# Values estimated by a neural network for known or invented materials (not simulated directly)

Q: What does ML-r2SCAN meta-GGA give for a-SiO2/(Gd,La)O_x/a-HfO2 (Gd:La = 75:25 in the interlayer) (remark: a learned potential made the glass; this method failed a lab check; the HfO2 is largely crystalline)?
A: The gate threshold voltage shift is -0.506 V.